Machine-learning estimates, not calculations

compound & theory & remark & work of separation W_sep [J/m2] \\
\hline
V8N(110) [P42/mnm]/Ti3AlC(100) [Pm-3m] & ML-predicted r2SCAN+rVV10 & - & 4.2 \\
Ta2C(01-11) [P-3m1]/ScNiSb(110) [F-43m] & ML-predicted r2SCAN+rVV10 & this method failed a lab check: work of separation & 2.6 \\
Cr(110) on CuAl2-type Ta2Si(101) & ML-predicted r2SCAN+rVV10 & this method has passed no lab check, and failed one on pairs that react & 4.7 \\
Pb(001) on BaO(001) (rock salt structure) & ML-predicted r2SCAN+rVV10 & this method failed a lab check: a work of adhesion's change between two substrates & 0.5 \\
V3S(101) [I-42m]/W(110) [Im-3m] & ML-predicted r2SCAN+rVV10 & - & 4.6 \\
Cmc21 K2Se3(110) on P63/mmc BN(0001) & ML-predicted r2SCAN+rVV10 & - & 0.2 \\
CuS2(100) [Pa-3]/NbO(100) [Pm-3m] & ML-predicted r2SCAN+rVV10 & - & 3.9 \\
Fm-3m DyH2(110) on Fm-3m K2S(111) & ML-predicted r2SCAN+rVV10 & this method failed a lab check: work of separation & 0.4 \\